# Approximate values from a learned model for real and hypothetical materials

Formula	Functional	Remark	Work of separation [J/m²]
OsSb2 (110)/Ge (111) junction	ML-r2SCAN+rVV10	this method failed a lab check	1.56
Y2MoO6 (010)/In2NP (100) [P-4m2] [zincblende (110)] junction	ML-r2SCAN+rVV10	this method failed a lab check	1.10
AlB2 (10-12)/PbI2 (0001) [4H polytype] junction	ML-r2SCAN+rVV10	this method failed a lab check	0.32
MgMoN2 (0001)/Pb3O4 (110) junction	ML-r2SCAN+rVV10	this method failed a lab check	2.31
LuMg (110)/AlGa3N4 (010) [wurtzite (11-20)] junction	ML-r2SCAN+rVV10	this method failed a lab check	2.58
Pm-3m ZrIr3(100) on P63/mmc WSe2(0001), fit 2	ML-r2SCAN+rVV10	this method failed a lab check	1.45
SrSn2As2 (0001)/Cu (111) junction, coincidence cell 4	ML-r2SCAN+rVV10	this method failed a lab check	1.29
Pmmn Ag3Sn(001) on Pnma ThS2(001)	ML-r2SCAN+rVV10	this method failed a lab check	0.85
BaAu2P4 (001)/WSe2 (0001) junction	ML-r2SCAN+rVV10	this method failed a lab check	0.31
MgTiO3 (0001)/Ba3As2O8 (0001) junction	ML-r2SCAN+rVV10	this method failed a lab check	1.41
cubic GaN (110)/NbFeSb (110) junction	ML-r2SCAN+rVV10	this method failed a lab check	2.43
cubic ZnS (100)/cubic GaN (110) junction	ML-r2SCAN+rVV10	this method failed a lab check	1.43